A fitted model's guesses for materials that may not exist.

ZnSiAs2 (zinc silicon arsenide) (C222, No. 21), (110) face | an ML model of the study of adsorption in HSE06+D4 (starting from r²SCAN's structures) | adsorption energy E_ads of CO calculated using HSE06 with the D4 dispersion correction: -0.52 eV